Task: estimate the ML-r2SCAN+rVV10 result for monoclinic Si$_{4}$H$_{10}$Cl$_{2}$S$_{2}$Zn (space group No. 14).
Answer: effective mass of holes 3.09 mₑ

Task: estimate the ML-r2SCAN+rVV10 result for rhombohedral barium bismuth sulfide BaBi$_{2}$S$_{4}$ (space group No. 166).
Answer: effective mass of holes 1.00 mₑ

Q: What does ML-r2SCAN+rVV10 give for monoclinic Ge$_{12}$H$_{14}$F$_{2}$ (space group No. 14)?
A: The effective mass of holes is 1.01 mₑ.

Q: What does ML-r²SCAN give for monoclinic Bi$_{2}$Ge$_{3}$S$_{6}$ (space group No. 12)?
A: The effective mass of holes is 0.43 mₑ.

Q: What does ML-r²SCAN give for monoclinic Ga$_{2}$(PO$_{4}$)(OH)$_{3}$ (space group No. 12)?
A: The effective mass of holes is 5.0 mₑ.

Q: What does ML-r²SCAN give for Sr2SiS8O28 (space group P21/c)?
A: The effective mass of holes is 22.9 mₑ.

Q: What does ML-r²SCAN give for Rb2PbSc2S6 (space group C2/m)?
A: The effective mass of holes is 1.03 mₑ.

Task: estimate the ML-r2SCAN+U result for triclinic CdMn$_{2}$(PO$_{4}$)$_{2}$F$_{2}$ (space group No. 1).
Answer: effective mass of holes 4.9 mₑ

Task: estimate the ML-r²SCAN result for rhombohedral Rb$_{3}$Y$_{2}$(NH$_{2}$)$_{9}$ (space group No. 167).
Answer: effective mass of holes 5.6 mₑ

Task: estimate the ML-r²SCAN result for tetragonal BInF$_{7}$ (space group No. 119).
Answer: effective mass of holes 10.1 mₑ

Task: estimate the ML-r2SCAN+U result for monoclinic CaFe$_{2}$(HVO$_{4}$)(VO$_{4}$)$_{2}$ (space group No. 14).
Answer: effective mass of holes 11.3 mₑ

Task: estimate the ML-r²SCAN result for triclinic CuMgAs$_{2}$O$_{7}$ (space group No. 2).
Answer: effective mass of holes 14.3 mₑ